Machine-learning estimates, not calculations

Q: What does surrogate HSE06 give for interstitial Ni next to interstitial vanadium (V, which isn't a vacancy) in diamond cubic Si [Fd-3m]?
A: The binding energy (positive if they attract) (between neutral defects) is 0.42 eV.

Task: estimate the surrogate HSE06 result for Nb at a site normally held by Hf as a nearest neighbour of a single Ba atom replacing Hf in polar orthorhombic HfO2 [Pca21].
Answer: fixed-charge binding energy for Ba_Hf(-2) + Nb_Hf(-2) → Ba_Hf–Nb_Hf(-4) -0.22 eV